# Surrogate-model predictions for materials that may not exist (not calculations)

With ML-r²SCAN, we obtain for hexagonal Nb<sub>2</sub>Mn<sub>3</sub>Co [P6<sub>3</sub>/mmc, #194] a ΔH<sub>f</sub> of -0.07 eV per atom.